Machine-learning estimates (not calculations):

Formula; Symmetry; System; Theory; Remark; Result
CdTe(100) [F-43m] on top of GeSe(100) [Pnma]; -; -; ML-r²SCAN+rVV10; this method failed a lab check; work of separation 0.3 J/m²
KTa0.75Nb0.25O3/SrSnO3 on LaScO3(001); -; -; an ML model of a dielectric-dependent hybrid+SOC; this method failed a lab check; hole barrier from the first layer into the second 0.6 eV
LiK2PS2; I-4m2, No. 119; P on the S site; ML-DFT-HSE06; further charges may be stable; transition level above valence band (0/-1) 1.4 eV
BeAl2SiN4(3-2-12) slab; R3, No. 146; -; ML-DFT-r2SCAN; -; surface energy 2.6 J/m²
Cs4Zn2Si2S5O3; Cmcm, No. 63; -; ML-DFT-HSE06; -; predicted band gap 4.3 eV
Pt3Sn(111) on Ti-ended Ti2AlN(0001) (211 MAX structure); -; -; ML-r²SCAN+rVV10; this method failed a lab check; work of separation 5.2 J/m²
V3Ir2Pt(001) slab; P4/mmm, No. 123; -; ML-DFT-r2SCAN; -; surface energy 2.6 J/m²
ZrB12 on InGaP2(110); -; -; ML-DFT-r2SCAN; -; interface energy 1.5 J/m²
Ca2CdGe4Se4S3; P3m1; temperature: 300; ML-DFT-r2SCAN; -; mean lattice thermal conductivity with one isotope of each element at 300 K by the Boltzmann equation in r2SCAN 1.5 W/(m K)
Cu4RuS4; I-42m, No. 121; -; ML-DFT-r2SCAN; -; formation energy -0.3 eV per atom
Zn0.9375Mg0.0625Se/GaAs0.8125P0.1875 on GaAs(001); -; -; ML-HSE06+SOC; this method failed a lab check; electron barrier from the first layer into the second 0.0 eV
PbBi3Te6(10-11) slab; R-3m, No. 166; -; an ML model of the study of adsorption in HSE06+D4 (starting from r²SCAN's structures); -; adsorption energy of C by HSE06+D4 4.4 eV
C8H14N4O; P-1, No. 2; -; ML-DFT-r2SCAN; -; mean lattice thermal conductivity with one isotope of each element at 300 K by the Boltzmann equation in r2SCAN 1.7 W/(m K)
BiCo2GaO5; P1, No. 1; missing Bi atom, in the growth that favours it most; ML-r²SCAN with HSE06 band edges; further charges may be stable; formation energy with Fermi level in mid gap 1.6 eV
melt-quenched amorphous Hf0.78Na0.22Ox; -; -; ML-r²SCAN+rVV10; a learned potential made the glass; density 8.4 g/cm³
PdSe2 monolayer contacted by TaC(100); -; -; ML-r²SCAN+rVV10; -; unrelaxed work of separation 1.5 J/m²
CsY8Al2O3Te2; P4/mmm, No. 123; -; ML-DFT-r2SCAN; -; bulk modulus 55 GPa
PbZrO3/K0.5Na0.5TaO3 interface on a (001) SrSn0.5Ti0.5O3 substrate; -; -; an ML model of a dielectric-dependent hybrid+SOC; this method failed a lab check; hole barrier from the first layer into the second 1.0 eV
La6Sb4Te2Se3; I-4m2, No. 119; -; ML-DFT-HSE06; -; predicted band gap 0.0 eV
melt-quenched amorphous Zr0.92Y0.08Ox; -; -; ML-DFT-r2SCAN; a learned potential made the glass; static dielectric constant 24
ordered Mg0.75Cd0.25Se; Pmn21, No. 31; Se on the Cd site; ML-r²SCAN with HSE06 band edges; further charges may be stable; transition level above valence band (+1/0) 0.8 eV
LiCoPO4; C2/c, No. 15; -; ML-r²SCAN+U; -; hole mass 6 m_e
melt-quenched amorphous Te0.69Se0.17Ta0.14; -; -; ML-r²SCAN with HSE06's shift; "a learned potential made the glass; this method failed a lab check"; predicted Tauc gap 0.8 eV
amorphous B45Si45P10 oxide; -; -; ML-r²SCAN+rVV10; a learned potential made the glass; density 2.1 g/cm³
CsHg2VCl8; P-1, No. 2; -; ML-r²SCAN+rVV10; -; shear modulus 8 GPa
Y2Zr4O11; C2/c; at 300 K; ML-DFT-r2SCAN; -; isotopically pure lattice thermal conductivity 4 W/(m K)
Cd26InS27; F-43m, No. 216; -; ML-DFT-PBEsol; -; bulk modulus 59 GPa
ZrZnCu5Ir3; I-4, No. 82; -; ML-DFT-r2SCAN; -; bulk modulus 201 GPa
ErMoB4; Pbam; -; ML-DFT-r2SCAN; -; hole mass 0.4 m_e
ordered Cd0.5Zn0.5S; Pna21, No. 33; -; ML-DFT-r2SCAN; -; mean electron effective mass 0.19 electron masses
KTaO3/La0.5Bi0.5ScO3 interface on a (001) KTaO3 substrate; -; -; an ML model of a dielectric-dependent hybrid+SOC; this method failed a lab check; hole barrier from the first layer into the second -1.0 eV
TiSnO4; I41md, No. 109; substitutional Sb impurity at the Sn site; ML-DFT-HSE06; further charges may be stable; transition level above valence band (+1/0) 3.1 eV